Within ML-r2SCAN+rVV10, tantalum nitride (10-10) [P-62m] grown on strontium metavanadate (100) [Pnma] (remark: this method failed a lab check) is found to have a W_sep of 2.14 J/m2.
Within ML-DFT (r2SCAN), ordered In₀.₂Ga₀.₈ in Imma, #74 is found to have a ΔH_f of 0.11 eV atom⁻¹.
Within ML-r2SCAN+rVV10, the barium gold nitride Ba₆AuN₂ in C2/m, #12 is found to have a ΔH_f of -0.53 eV atom⁻¹.
A neutral vacant Hf site (Va_Hf) in Hf-Ti-Cu compound Hf₂TiCu₆ in P6/mmm, #191 (hafnium chemical potential at its upper limit) was studied in ML-DFT (r2SCAN), where its formation enthalpy equals 2.78 eV.
Within ML-r2SCAN+rVV10 with HSE06 band edges, the silver(001)/antimony trioxide (100) interface is found to have an n-type barrier height of 0.96 eV.
Within ML-hybrid DFT (HSE06), a substitutional Re impurity at the As site (Re_As) in CuGa₂AsS₂ in I-4m2, #119 (remark: further charges may be stable) is found to have a trap level E_t − E_v (0/1-) of 0.82 eV.
Nb2Ni2Bi2Sb3 in I4/mmm was studied in ML-DFT (r2SCAN), where its Drude plasma frequency equals 3.06 eV.
Within ML-r2SCAN+rVV10, the zinc tin phosphide ZnSnP₂ in Pmm2, #25 (temperature: 300) is found to have an isotope-pure κ_ph at T = 300 K, averaged over directions (BTE, r2SCAN) of 44 W/m·K.